At the ML model of the study of adsorption in HSE06 (starting from r2SCAN's structures) level, the DyPt₃B₂(112̄1) surface (P6/mmm) shows a HSE06-calculated oxygen adsorption energy ΔE_O of -1.4 eV.
At the ML-r2SCAN+rVV10 with HSE06 band edges level, the orthorhombic Ru$_2$Si(001)/hexagonal BeO(10-10) contact (remark: this method failed a lab check) shows an n-type SBH of 5.2 eV.
At the ML-r2SCAN+rVV10 level, rhombohedral Ba$_2$NF(10-14)/rhombohedral RbSmSe$_2$(10-14) (remark: this method failed a lab check) shows an ideal work of separation (W$_{sep}$) of 0.9 J m-2.
At the ML-r2SCAN+rVV10 level, GaB (Fmmm) shows an estimated E$_g$ of 0.0 eV.